Estimates, from a fitted model

For each compound: ML-estimated enthalpy of formation [eV/atom]; ML-estimated Debye temperature [K]; ML-estimated melting temperature [kelvins]; ML-estimated bulk modulus [gigapascals]; ML-estimated thermal conductivity κ [W/(m K)]
K3PrNbHO6 | -2.56 330 1335 55 0.86
RbPtO₂ | -1.11 200 1302 48.9 3.83
B₄.₁₆₂Ga₀.₀₆N | -0.41 1200 2101 191 57
Sm2S2O | -2.95 300 1926 94 2.21
KHCl₂ | -1.53 230 486 15.1 1.74
Sc₃Re₇ | -0.29 280 2681 240 19.2
Rb₂AgErCl₆ | -2.13 170 910 25.2 0.54
TeMoO6 | -1.48 470 1177 69 8.1
Gd₂HgO₄ | -2.88 270 1875 111 2.57
Ir3Mg | -0.22 310 1969 240 35.1
Mg₂O₅W | -2.70 510 1851 134 4.29
KOs | 0.39 150 1050 28.4 20.3
Sn₃Ir | -0.30 250 1264 108 9.1
CsSc₂F₇ [Cmmm] | -4.04 370 1277 55 2.53
CdBi | 0.01 120 454 34.9 10.2
Au₃O | 0.09 140 948 89 3.05
Nd₀.₈₈Gd₀.₁₂CoO₂.₉₈₅ | -2.60 480 2013 181 3.89
GdO₃Rh | -2.45 410 2019 191 4.78
ClFeO4 | -0.55 320 612 31.7 3.14
WTe₅ [P321] | -0.02 130 851 24.4 1.53
La₃SbPd₂Au₃ | -0.92 170 1453 84 7.6
HoSCl | -2.48 220 1531 36.9 2.40
Mn₂Se₇ | -0.43 220 905 38.6 1.83
Co₅Pt | -0.06 390 1710 203 74
Ag₈SiO₆ | -0.73 190 1112 84 1.07
Gd₂Pd₂S₇ | -1.24 270 1444 74 3.76
ZrS₁.₀₆₅₉Br₂.₁₆₄₁ | -1.70 170 943 18.4 2.13
SrMnIrO₆ | -1.70 340 1406 88 5.0
KBCl₄ | -1.58 180 444 10.4 1.11
VTlO₂F₂ | -2.28 210 703 32.0 0.96
YIn₂ | -0.56 230 1468 63 16.1
Y₃V₅ | 0.04 240 1439 78 6.5